At room temperature, Cu2.0286Ag0.0414Zn1.06Ge0.86Si0.1Se4 has an ML-estimated bandgap of 1.49 electron volts.
At room temperature, BaCu2Sn0.92Ge0.08Se4 has an ML-estimated bandgap of 1.63 electron volts.